All results below come from a machine-learned surrogate that estimates what the named method would give; none is a calculation or measurement. Some random noise has been added.

Within ML-estimated HSE06 hybrid DFT, the interstitial trapping energy (energy before capture minus energy after, neutral charge states throughout) for an interstitial Na atom bound to a vacancy with three As on neighbouring lattice sites in Si-I comes to 2.8 eV.
In the ML-estimated r2SCAN+rVV10 description of the Pt (111)/SrF2 (110) junction incorporating O impurities at 4.3e14 cm⁻² (remark: this method failed a lab check: a work of adhesion's change between two substrates), the relaxed work of separation (cost per unit area of detaching the film, with the impurity on the more favourable face) is 0.51 J/m^2.
Going by ML-estimated HSE06 hybrid DFT, the binding energy of the complex (positive means attraction) for neutral pair from neutral constituents for a zirconium–hydrogen defect pair (Zr_Zn–H_i) in ZnTe (zinc telluride) (F-43m, cubic) should be 2.2 eV.
For an interface between V3Ge and Si (110) containing the Ag interstitial (remark: an idealized interface), the ML-estimated r2SCAN meta-GGA interfacial dopant segregation energy is -2.19 eV.
Modelling interstitial Al next to interstitial W in CuAu-I ordered InGaAs2 (P-4m2, an ordered alloy) with ML-estimated HSE06 hybrid DFT, one finds that the association energy (positive = bound) for neutral pair from neutral constituents is 1.14 eV.
Density functional theory with ML-estimated HSE06 hybrid DFT puts the binding energy of the added interstitial for an interstitial C atom held at the vacancy-centred Mg3V cluster in elemental silicon (remark: all defects neutral) at 2.6 eV.
We consider the Co (0001)/La2SiO5 (100) interface with an amount of H equivalent to 0.75 ML (remark: this method failed a lab check: a work of adhesion's change between two substrates), for which the ML-estimated r2SCAN+rVV10 relaxed separation work is 0.4 J/m^2.
This section concerns interstitial O at the interface between Hf5Si3 (Mn5Si3 type) and SiGe (110) (remark: an idealized interface), whose dopant segregation energy (positive if the dopant prefers the semiconductor interior to every interface site) in ML-estimated r2SCAN meta-GGA is -0.9 eV.
The value we adopt for the ML-estimated HSE06 hybrid DFT total cluster binding energy of the NP2V complex in diamond-cubic germanium (Fd-3m, no. 227) (remark: all defects neutral) is 4.6 eV.
Q: What is the ML-estimated HSE06 hybrid DFT sequential binding energy (energy with which the preformed neutral cluster holds one further neutral interstitial) for a complex of one vacancy and three Mg on adjoining lattice sites in germanium (Ge) with Li at an interstitial site attached? A: about 1.31 eV.
Next is Al (001) on B-terminated AlB2 (0001) with 0.45 ML of H between them (remark: not checked against measurements), where ML-estimated r2SCAN meta-GGA puts the relaxed separation energy per unit area at 1.63 J/m^2.
With the ML-estimated r2SCAN meta-GGA functional, the separation energy per unit area (after relaxation, impurity kept on the side that minimizes the energy) for an overlayer of Ni (111) on SrMoO4 (001) with 6.0 atoms of C per square nanometre at the buried interface (remark: not checked against measurements) works out to 0.5 J/m^2.
Here the work of separation (relaxed, with the impurity staying on whichever surface gives the lower energy) for the AgMg (110)/N-terminated Ta2N (11-21) interface with 6.9 atoms/nm² of S (remark: not checked against measurements) is given by ML-estimated r2SCAN meta-GGA as 1.49 J/m^2.
